Values estimated by a neural network for known or invented materials:

According to ML-r²SCAN+rVV10, C$_{11}$H$_{11}$P$_{3}$F (P2$_{1}$) has a hole density of states mass of 8.1 m_e. At the ML-r²SCAN+rVV10 level, PrGd$_{3}$O$_{4}$Br$_{4}$ (P4/mbm) shows a hole density of states mass of 3.69 m_e. According to ML-r2SCAN, Li4AuCuO6 (C2) has a hole density of states mass of 4.7 m_e. At the ML-r2SCAN level, Ho$_{3}$ReO$_{8}$ (P2$_{1}$/c) shows a hole density of states mass of 9.0 m_e. According to ML-r²SCAN+rVV10, C$_{12}$H$_{6}$O$_{4}$Mo$_{4}$ (P2$_{1}$/c) has a hole density of states mass of 7.4 m_e. At the ML-r²SCAN+rVV10 level, ordered Ba$_{0.75}$Sr$_{0.25}$S (Cmmm) shows a hole density of states mass of 2.14 m_e. According to ML-r²SCAN+U, La$_{3}$Y$_{3}$CrCoO$_{12}$ (Cmc2$_{1}$) has a hole density of states mass of 6.9 m_e. At the ML-r²SCAN+rVV10 level, Ba2CaP4 (Fdd2) shows a hole density of states mass of 2.65 m_e. According to ML-r2SCAN, K$_{2}$CaNpO$_{5}$ (Immm) has a hole density of states mass of 35.9 m_e. According to ML-r²SCAN+rVV10, Gd$_{2}$Cl$_{5}$ (P2$_{1}$/m) has a hole density of states mass of 8.3 m_e. According to ML-r2SCAN, Th3W4N12 (R3) has a hole density of states mass of 3.51 m_e. At the ML-r²SCAN+rVV10 level, B$_{13}$H$_{12}$Cl$_{2}$N$_{2}$OZn (P$\bar{1}$) shows a hole density of states mass of 8.4 m_e. According to ML-r2SCAN, CsKNiC$_{4}$O$_{4}$ (P2$_{1}$) has a hole density of states mass of 12.4 m_e. At the ML-r2SCAN level, BNbO$_{4}$ (I$\bar{4}$) shows a hole density of states mass of 11.1 m_e. At the ML-r2SCAN level, Na3VO4 (I-42d) shows a hole density of states mass of 17.6 m_e. According to ML-r²SCAN+U, YV$_{3}$Co$_{4}$O$_{12}$ (Im$\bar{3}$) has a hole density of states mass of 11.3 m_e. At the ML-r²SCAN+rVV10 level, C$_{7}$H$_{11}$ClZnN$_{2}$O (P$\bar{1}$) shows a hole density of states mass of 7.1 m_e. At the ML-r²SCAN+U+rVV10 level, GeOF (Pmmn) shows a hole density of states mass of 1.99 m_e. According to ML-r²SCAN+rVV10, Ti$_{2}$GeO$_{6}$ (Imma) has a hole density of states mass of 4.4 m_e. According to ML-r2SCAN, Sr$_{4}$NiRe$_{2}$S$_{12}$ (R3m) has a hole density of states mass of 3.22 m_e. According to ML-r2SCAN, Li$_{10}$Ti$_{2}$PS$_{3}$N$_{3}$ (P$\bar{1}$) has a hole density of states mass of 2.46 m_e. According to ML-r²SCAN+rVV10, LuInSnBr$_{6}$ (P312) has a hole density of states mass of 1.97 m_e. According to ML-r2SCAN, MgHgGe$_{2}$P$_{4}$ (P2$_{1}$/c) has a hole density of states mass of 0.75 m_e. At the ML-r2SCAN level, Na$_{3}$LiTi$_{2}$S$_{6}$ (C2/m) shows a hole density of states mass of 1.55 m_e. At the ML-r2SCAN level, Rb$_{2}$In$_{2}$Bi$_{2}$P$_{4}$O$_{16}$(OH)$_{2}$ (P$\bar{1}$) shows a hole density of states mass of 6.1 m_e. At the ML-r2SCAN level, Mg$_{3}$TeO$_{4}$Cl$_{2}$ (Amm2) shows a hole density of states mass of 6.0 m_e. According to ML-r²SCAN+rVV10, C$_{7}$H$_{15}$ClN$_{2}$Se (P2$_{1}$) has a hole density of states mass of 10.6 m_e. According to ML-r2SCAN, Ac3AlO6 (R-3) has a hole density of states mass of 5.9 m_e. At the ML-r²SCAN+rVV10 level, C$_{7}$H$_{6}$F$_{2}$ (P2$_{1}$/c) shows a hole density of states mass of 9.0 m_e. At the ML-r²SCAN+rVV10 level, Ca2ICl3 (P-3m1) shows a hole density of states mass of 2.49 m_e. According to ML-r2SCAN, BaCaMgWO6 (P1, triclinic) has a hole density of states mass of 7.4 m_e. According to ML-r²SCAN+rVV10, LiInSnSe$_{4}$ (I$\bar{4}$) has a hole density of states mass of 2.11 m_e.